Surrogate-model predictions

The Pd_Si-Cl_i pair in diamond cubic Si was studied in estimated HSE06 (remark: shallow levels aren't counted), where its distance of the +1/0 level below the conduction band equals 0.56 eV.